A fitted model's guesses for real and hypothetical materials (not first-principles results):

| formula | space group | theory | intrinsic resistivity at 300 K [micro-ohm cm] |
|---|---|---|---|
| DyAl₄PdPt₃ | Pmmm | ML-r2SCAN meta-GGA | 16 |